Within ML-r²SCAN+rVV10, ZrO(NO<sub>3</sub>)<sub>2</sub> (R-3) is found to have a formation energy of -1.27 eV/atom.

Within ML-r²SCAN, a neutral vacancy on the S sublattice in Hf<sub>5</sub>ZrS<sub>5</sub> (C2/m) (μ_S at the S-rich limit) is found to have a formation energy of 4.09 eV.

Within ML-r²SCAN+rVV10, non-crystalline 66Ta<sub>2</sub>O<sub>5</sub>·34La<sub>2</sub>O<sub>3</sub> (remark: a learned potential made the glass) is found to have a formation energy of -3.32 eV/atom.

Within ML-r²SCAN and r²SCAN+rVV10, ordered Mg<sub>0.5</sub>Zn<sub>0.5</sub>Se (I-42d) is found to have an electronic permittivity of 5.16.

Within ML-HSE, interstitial P in Ba2Zn2P3 (C2/m) (remark: further charges may be stable) is found to have a transition level above valence band (0/-1) of 0.28 eV.

HfZr<sub>4</sub>Nb<sub>5</sub>N<sub>8</sub>(20-1) surface (C2/m) was studied in ML-r²SCAN, where its work function equals 2.87 eV.

La<sub>2</sub>Co<sub>2</sub>Ni<sub>14</sub>As<sub>3</sub>RhO<sub>4</sub> (Pm) was studied in ML-r²SCAN, where its predicted band gap equals 0.00 eV.

Within ML-r²SCAN+rVV10, orthorhombic PdSi(011) deposited on orthorhombic Cu<sub>3</sub>Al(021) (remark: this method failed a lab check) is found to have a work of separation of 2.63 J/m².

amorphous Sn64In25Ga11 oxide was studied in ML-r²SCAN+rVV10 (remark: a learned potential made the glass), where its density equals 6.56 g/cm³.

NbZn (Pmma) was studied in ML-r²SCAN, where its predicted band gap equals 0.00 eV.

Within ML-r²SCAN with HSE06's shift, non-crystalline In<sub>7</sub>Te<sub>13</sub>Se<sub>80</sub> (remark: a learned potential made the glass; this method failed a lab check) is found to have a predicted Tauc gap of 1.07 eV.

Fm-3m AgCl(110) on Pca21 CoBiTe(010) was studied in ML-r²SCAN+rVV10 (remark: this method failed a lab check), where its work of separation equals 0.77 J/m².

Within ML-r²SCAN with HSE06 band edges, the TiZn<sub>3</sub>/Ge(110) interface (remark: this method failed a lab check) is found to have an electron barrier of 0.47 eV.

Within ML-r²SCAN with HSE06 band edges, a vacancy on the Ga sublattice in BaGa(BO<sub>3</sub>)F<sub>2</sub> (P-62c) (under the most favorable growth conditions for the defect) (remark: further charges may be stable) is found to have a formation energy with Fermi level in mid gap of 2.97 eV.

La<sub>4</sub>GaAl<sub>3</sub>N<sub>8</sub> (P3<sub>1</sub>21) was studied in ML-HSE, where its electronic permittivity equals 6.02.

P in Ni at 850 K was studied in ML-r²SCAN, where its free energy of segregation to grain boundaries equals -1.01 eV.

Within ML-r²SCAN, Hf<sub>2</sub>ReAg(110) surface (P4/mmm) is found to have a work function of 4.31 eV.

RbKSe (P4/nmm) (absolute temperature 300 K) was studied in ML-r²SCAN+rVV10, where its isotopically pure lattice thermal conductivity equals 1.16 W/(m K).

Within ML-r²SCAN+rVV10 with HSE06 band edges, the cubic TmAu(110)/cubic CdS(110) interface (remark: this method failed a lab check; 4f levels left out) is found to have an electron barrier of -0.09 eV.

Within ML-r²SCAN, BaTb<sub>2</sub>O<sub>4</sub> (Pnma) is found to have a bulk modulus of 121 GPa.

Within ML-r²SCAN, a dilute Sb impurity in Sn (P6<sub>3</sub>/mmc) is found to have a heat of solution from its element of 0.19 eV.

Within ML-HSE06 on a learned potential's paths, O migration by the vacancy mechanism in MgZrO3 (Pnma) (charge: -2, path: the easiest) is found to have a migration barrier of 0.59 eV.

Within ML-r²SCAN+rVV10, hexagonal samarium silver tin sulfide Sm3AgSnS7 (P6_3, No. 173) is found to have a mean lattice thermal conductivity with one isotope of each element at 300 K by the Boltzmann equation in r2SCAN of 1.41 W/(m K).

Within ML-r²SCAN+rVV10, 1L-MoTe<sub>2</sub> in contact with 1T-TaS<sub>2</sub> is found to have a unrelaxed work of separation of 0.34 J/m².

BiScO3/CaZrO3 on KTa0.5Nb0.5O3(001) was studied in an ML model of a dielectric-dependent hybrid + SOC (remark: this method failed a lab check), where its electron barrier from the first layer into the second equals 1.40 eV.

Within an ML model of a learned potential, non-crystalline 73.4SiO<sub>2</sub>·26.6Y<sub>2</sub>O<sub>3</sub> is found to have a density of 3.55 g/cm³.

Within ML-r²SCAN, SnP<sub>2</sub>O<sub>7</sub>(001) surface (P2<sub>1</sub>/c) (from the bulk band edges) is found to have an ionization potential of 8.68 eV.

PbGeS<sub>2</sub> (Pmc2<sub>1</sub>) was studied in ML-r²SCAN (remark: without LO-TO splitting), where its highest zone-center phonon equals 321 cm-1.

AgMgInSe<sub>3</sub> (C222) was studied in ML-r²SCAN+rVV10, where its electron effective mass equals 0.146 m_e.

The (11-20) surface of Hf3Zr3CoSb2 (P-62m) was studied in ML-r²SCAN, where its adsorption energy of N by r2SCAN equals -3.09 eV.

Within ML-HSE, MgZn(AsO<sub>4</sub>)F (C2/c) is found to have a predicted band gap of 5.19 eV.

Within ML-r²SCAN+rVV10, amorphous Ni84Y12Mg4 oxide (remark: a learned potential made the glass) is found to have a density of 5.57 g/cm³.